Machine-learning estimates, not calculations

Calculations on the 1NN complex of one K atom in an interstitial position with substitutional Mo on the Al site in α-Al2O3 [R-3c] with surrogate HSE06 (remark: shallow levels aren't counted) yield a CBM-referenced depth of ε(-1/-2) of 0.44 eV.